| compound | symmetry | case | theory | remark | result |
|---|---|---|---|---|---|
| TiO2(112) (I4_1/amd) covered by cubic BAs(110), fit 2 | - | - | ML-r2SCAN+rVV10 with HSE06 band edges | - | VBM of the film relative to the substrate 3.17 eV |
| GeOS | P21/c | - | ML-r2SCAN+D4 | - | estimated VBM–CBM gap 3.07 eV |
| ZnNi3La4 | No. 25 | - | ML-r2SCAN, quasi-harmonic to first order | - | mean linear thermal expansion coefficient at 300 K from r2SCAN 12.2 10⁻⁶/K |
| Ca2Ra2GeTe2 | No. 43 | neutral Te vacancy (V(Te)), Te-rich | ML-r2SCAN+rVV10 | - | E_f 4.48 eV |
| trisodium borate | No. 14 | - | ML-r2SCAN | - | effective mass (holes) 11.7 m0 |
| YIr/Si(110) interface, with Pt segregated at the interface | - | - | ML-r2SCAN with HSE06 band edges | this method failed a lab check | n-type Schottky barrier 0.51 eV |
| non-crystalline Al2O3-GeO2 (39.9 mol% Al2O3, balance GeO2) | - | - | ML-r2SCAN+rVV10 | a learned potential made the glass | E_form -2.51 eV/atom |
| ScAgTe2 | No. 160 | temperature: 300 | ML-r2SCAN | - | average lattice thermal conductivity κL at 300 K without isotope scattering (Boltzmann transport equation, r2SCAN) 1.32 W/m·K |
| non-crystalline Al2O3-SiO2-MgO-TiO2 (26.6 mol% Al2O3, 17.7 mol% MgO and 5.1 mol% TiO2, balance SiO2) | - | - | ML-r2SCAN | a learned potential made the glass | estimated electronic gap counting tail states 3.45 eV |
| ordered SnTe0.25Se0.75 | No. 31 | - | ML-r2SCAN+rVV10 | - | electron effective mass 0.262 m0 |
| Sc7Sb2Te2 | No. 44 | neutral Te vacancy (V(Te)), Te-rich | ML-r2SCAN+rVV10 | - | E_f 3.97 eV |
| Ta3SIBr6 | No. 156 | - | ML-r2SCAN+rVV10 | - | effective mass (holes) 7.5 m0 |
| W with C in solid solution (600 K) | - | - | ML-r2SCAN | - | grain boundary segregation free energy -2.84 eV |
| AlZnCu2Sr | No. 44 | - | ML-r2SCAN | - | rigidity modulus 23.2 GPa |
| W2BaTeO9 | No. 4 | H in an interstitial position (H(i)), in the growth that favours it most | ML-r2SCAN with HSE06 band edges | further charges may be stable | defect formation energy at mid-gap 0.17 eV |
| MnNiGa | P63/mmc | (10-10) surface | ML-RPBE | - | E_ads(N) from RPBE -0.18 eV |
| non-crystalline Hf0.55Si0.37Ta0.08OxNy (N/(N+O) = 0.23) | - | - | ML-r2SCAN+rVV10 | a learned potential made the glass | mass density 7.06 g/cc |
| Fe5SbPt2 | No. 140 | - | ML-r2SCAN | - | average linear thermal expansion coefficient at 300 K 13.9 10⁻⁶/K |
| hexagonal BN(0001) covered by monoclinic In2Si2O7(010) | - | - | ML-r2SCAN+rVV10 with HSE06 band edges | - | VBM of the film relative to the substrate -0.80 eV |
| monolayer ZrS2 on Mo(111) | - | - | ML-r2SCAN+rVV10 with HSE06 band edges | this method failed a lab check | n-type Schottky barrier 0.53 eV |
| lanthanum hydride oxide | No. 2 | - | ML-HSE06 | - | estimated VBM–CBM gap 4.26 eV |
| cubic HoTl(110)/hexagonal GaN(10-10) | - | - | ML-r2SCAN+rVV10 | this method failed a lab check | interfacial work of separation 2.31 J/m² |
| (11-20) CsTlF6 surface | No. 148 | - | ML-r2SCAN+rVV10 | - | VBM depth below vacuum 9.50 eV |
| (100) Al8MgHo2Li3 surface | No. 218 | - | ML-r2SCAN | - | work function 3.70 eV |
| Ir(111)/C(111) (diamond structure) interface | - | - | ML-r2SCAN+rVV10 with HSE06 band edges | - | n-type Schottky barrier 4.05 eV |
| K(110)/Pd2Si(11−21) (Fe2P structure) interface | - | - | ML-r2SCAN+rVV10 | this method failed a lab check | interfacial work of separation 1.28 J/m² |
| Si2Te5 | Cc | - | ML-r2SCAN+rVV10 | - | effective mass (holes) 1.14 m0 |
| CeMgAsN | P3m1 | - | ML-r2SCAN | - | formation energy from the elements -1.28 eV/atom |
| K solute in hcp Co at 550 K | - | - | ML-r2SCAN | - | grain boundary segregation free energy -1.75 eV |
| (110) NiV3 surface | No. 225 | - | ML-RPBE | - | E_ads(H) from RPBE -0.81 eV |
| Y3SiAg3Sb2S12 | No. 115 | - | ML-r2SCAN+rVV10, quasi-harmonic to first order | - | mean linear thermal expansion coefficient at 300 K from r2SCAN 11.6 10⁻⁶/K |
| HfCa6O8 | No. 225 | O self-interstitial (O(i)), in the growth that favours it most | ML-r2SCAN with HSE06 band edges | further charges may be stable | defect formation energy at mid-gap 2.04 eV |